At the ML-r²SCAN level, Ta2GaC (space group No. 194) shows a phonon-limited resistivity at 300 K of 18.7 μΩ cm.
According to ML-r2SCAN+rVV10, a-Sr0.69La0.31O0.703N0.301 (remark: a learned potential made the glass) has a formation energy of -2.36 eV/atom.
At the ML-r2SCAN+rVV10 level, Ba2SrYPt4 (space group No. 47) shows a shear modulus of 25.8 GPa.
At the ML-HSE06 level, B replacing P in Ag3GeP7 (space group No. 11) (remark: further charges may be stable) shows a transition level above valence band (+1/0) of 0.01 eV.
At the ML-r2SCAN+rVV10 with HSE06 band edges level, tungsten(110) (Im-3m)/cubic manganese sulfide (100) (remark: this method failed a lab check) shows an electron barrier of 1.07 eV.
According to ML-r²SCAN, Y2MgInN (space group No. 123) has a plasma frequency of 1.40 eV.
According to ML-r2SCAN+rVV10, Sr3ScInSb4 (space group Cc) (remark: without LO-TO splitting) has a highest zone-center phonon of 229 cm⁻¹.
According to ML-r²SCAN, the La2V6MoSn3 (001) surface (space group No. 66) has a work function of 2.78 eV.